- Fm-3m NdTe(100) on Pm-3m CuAu3(111): ML-r²SCAN+rVV10 (remark: this method failed a lab check) work of separation 1.7 J/m²
- Fm-3m LaMg3(111) on Fm-3m Cu(111), fit 2: ML-r²SCAN+rVV10 (remark: this method failed a lab check) work of separation 2.5 J/m²